* Cu4Hg2Ge7Se4S9 (P-1): ML-DFT-HSE06 below-bandgap Fresnel reflectance 0.23
* TlCo2Cu5O9 (I4_1/a): ML-DFT-HSE06 below-bandgap Fresnel reflectance 0.20
* Ba3In(BO3)3 (R-3): ML-DFT-HSE06 below-bandgap Fresnel reflectance 0.08
* MgAl2Te2S2 (C2): ML-r2SCAN and r2SCAN+rVV10 below-bandgap Fresnel reflectance 0.16
* Cu2Mn(PO4)2 (P1): ML-r2SCAN+U below-bandgap Fresnel reflectance 0.10
* rocksalt potassium hydride: ML-r2SCAN and r2SCAN+rVV10 below-bandgap Fresnel reflectance 0.054
* MgPd3O7 (Cm): ML-DFT-r2SCAN below-bandgap Fresnel reflectance 0.23
* SrCdO2 (P3m1): ML-DFT-r2SCAN below-bandgap Fresnel reflectance 0.11
* Rb5Li6V11O22 (C2): ML-DFT-HSE06 below-bandgap Fresnel reflectance 0.12
* scandium disilicate (Pnma): ML-DFT-HSE06 below-bandgap Fresnel reflectance 0.08
* RbGa5GeSeS8 (C2/m): ML-DFT-r2SCAN below-bandgap Fresnel reflectance 0.15
* SrFe2TeO6 (R3m): ML-DFT-r2SCAN below-bandgap Fresnel reflectance 0.17
* Ge4Te3S (R3m): ML-DFT-HSE06 below-bandgap Fresnel reflectance 0.46
* Ca4Al6O12S (I-43m): ML-DFT-r2SCAN below-bandgap Fresnel reflectance 0.055
* Hf6GeAsP8 (P-4): ML-DFT-HSE06 below-bandgap Fresnel reflectance 0.35
* CsAs (P21/c): ML-DFT-HSE06 below-bandgap Fresnel reflectance 0.18
* Sr5CaSn2As8 (Pc): ML-DFT-HSE06 below-bandgap Fresnel reflectance 0.27
* Ba2Nb2O7 (P2_1): ML-DFT-r2SCAN below-bandgap Fresnel reflectance 0.12
* gadolinium trifluoride (P6_3/m): ML-DFT-r2SCAN below-bandgap Fresnel reflectance 0.051
* Nb3VO10 (C2/c): ML-DFT-HSE06 below-bandgap Fresnel reflectance 0.14
* CdAl2O2Se2 (C2): ML-r2SCAN and r2SCAN+rVV10 below-bandgap Fresnel reflectance 0.13
* Ca2LaSbO6 (P2_1/c): ML-r2SCAN+U and HSE06 below-bandgap Fresnel reflectance 0.10
* HfTiVO6 (P4_2nm): ML-DFT-HSE06 below-bandgap Fresnel reflectance 0.17
* Ga2Hg2S3O4 (Cmce): ML-DFT-HSE06 below-bandgap Fresnel reflectance 0.14
* Ba4Ti3S10 (P1): ML-DFT-HSE06 below-bandgap Fresnel reflectance 0.20
* Rb6Al4B3H27 (Ima2): ML-DFT-r2SCAN below-bandgap Fresnel reflectance 0.058
* SrGa3Te2Se3 (F222): ML-DFT-HSE06 below-bandgap Fresnel reflectance 0.20
* ThPN (C2/m): ML-DFT-r2SCAN below-bandgap Fresnel reflectance 0.29
* Fr2KScF6 (Fm-3m): ML-DFT-r2SCAN below-bandgap Fresnel reflectance 0.042
* BaMn(NbO4)2 (R-3): ML-DFT-HSE06 below-bandgap Fresnel reflectance 0.12
* CdFeSbSe (I-42m): ML-r2SCAN and r2SCAN+rVV10 below-bandgap Fresnel reflectance 0.34
* Rb3Sc(BrO3)6 (P-1): ML-DFT-HSE06 below-bandgap Fresnel reflectance 0.065